Estimates, from a fitted model

Columns: ML-estimated bulk modulus [GPa]; ML-estimated formation enthalpy [eV/atom]; ML-estimated shear modulus [GPa]
HfSc6Te2S9 = 53 -1.9 31
ZnCS3 = 29.1 -0.33 15
potassium calcium fluoride KCaF3 = 50 -3.7 28
Pd-Be-Au compound Pd0.5Be0.5Au4 = 166 -0.07 30
lanthanum bismuth oxide La1.25Bi0.75O3 = 70 -2.8 35
Nb-Mo compound Nb0.51Mo0.49 = 216 -0.13 79
BaHo2Se4 = 56 -2.2 29
NbCO3 = 70 -2.1 40
Rb2As2S6 (Immm) = 13.4 -0.63 7.5
lithium cobalt oxide Li5CoO4 = 84 -1.9 50
C3CoH8O6S2 = 19.6 -0.73 10
silver ytterbium fluoride AgYbF4 = 86 -3.2 28
europium palladium selenide EuPd3Se4 = 87 -0.8 27
Ba6NaNd0.97La0.03Si4O16 = 87 -3.3 41
aluminum nickel boride AlNiB = 175 -0.35 80
gallium thallium oxide GaTlO2 = 67 -1.6 28